Estimated by a model fitted to DFT

| Formula | Space group | System | Method | Remark | Charge-state transition level (+1/0) referenced to the VBM [eV] |
|---|---|---|---|---|---|
| monoclinic HfO2 | P21/c, No. 14 | C on the Hf site next to Na on the Hf site | ML-HSE06 | shallow levels aren't counted | 0.6 |